| formula | symmetry | method | static dielectric constant κ |
|---|---|---|---|
| orthorhombic SrYAuTe₃ (strontium yttrium gold telluride) | Cmcm | ML-r2SCAN and r2SCAN+rVV10 | 18.6 |
| monoclinic RbNa₄Co₂MoS₆ | C2/c | ML-r²SCAN | 10.3 |
| Y2SiO4Se | Pbcm | ML-r2SCANh | 16.6 |
| orthorhombic Ba₈Ga₄Bi₄Se₁₅S₅ | Cmc2₁ | ML-r2SCAN+rVV10 | 23.2 |
| LaZnAl11O19 | P63mc | ML-r2SCAN+U, with HSE06's ε∞ | 13.1 |
| rhombohedral BaLaCeZnS₅ | R3̄ | ML-r2SCAN and r2SCAN+rVV10 | 16.7 |
| triclinic Ca₂B₈O₁₃(OH)₂ | P1̄ | ML-r²SCAN | 5.87 |
| trigonal InHfSbO₆ | P3̄1c | ML-r²SCAN | 14.7 |
| NbCuF6 | P-1 | ML-r2SCAN+U and HSE06 | 7.2 |
| rhombohedral KTbO₂ (potassium terbium oxide) | R3̄m | ML-r2SCANh | 13.5 |
| monoclinic LuBiHgAuS₄ | P2/m | ML-HSEsol | 19.7 |
| orthorhombic Rb₂MgSiTe₂Se₂ | Fmm2 | ML-r2SCANh | 7.5 |
| CaC4O4 | I41/amd | ML-r²SCAN | 6.39 |
| CsYSe2 | R-3m | ML-r2SCAN and r2SCAN+rVV10 | 11.5 |
| triclinic magnesium hexafluorostannate | P1̄ | ML-PBEsol+U | 5.10 |
| triclinic NaNd(SO₄)₂ | P1̄ | ML-r²SCAN | 8.6 |
| trigonal RbPbIO₆ | P312 | ML-HSE | 7.4 |
| tetragonal Sr₁₇LaCoTi₆Si₂O₃₆ | I4mm | ML-r²SCAN | 42.1 |
| monoclinic Ga₃Si₃AsS₇ | P2/c | ML-r2SCAN, with HSE06's ε∞ | 7.9 |
| TlInTe2 | I4/mcm | ML-r2SCAN and r2SCAN+rVV10 | 29.9 |
| monoclinic Cd₃HgGeTe₅Se₄ | P2₁/m | ML-r2SCAN+U+rVV10 and HSE06 | 19.2 |
| orthorhombic cadmium tellurite | Pnma | ML-r²SCAN | 16.6 |
| orthorhombic Ba₃Lu₂Cu₂SbPO₁₃ | Pnnm | ML-r2SCAN and HSE06 | 15.3 |
| triclinic Sr₂LuInB₂O₁₀ | P1̄ | ML-PBE0 | 9.8 |
| tetragonal Dy₂Hg₂NCl₇ | I4cm | ML-HSE | 10.2 |
| orthorhombic tantalum oxyphosphate | Pna2₁ | ML-r²SCAN | 16.5 |
| Li2ZrWN4 | Pmn21 | ML-r²SCAN | 14.3 |
| tetragonal copper cadmium tin sulfide | I4̄2m | ML-r²SCAN | 12.5 |
| tetragonal CoPmO₄ (cobalt promethium oxide) | I4₁md | ML-r2SCAN+U and HSE06 | 29.0 |
| orthorhombic barium tetraborate | Pmn2₁ | ML-r²SCAN | 9.2 |
| orthorhombic ytterbium thioaluminate | Cccm | ML-r²SCAN | 9.4 |
| orthorhombic indium oxyhydroxide | Pmn2₁ | ML-r²SCAN | 10.0 |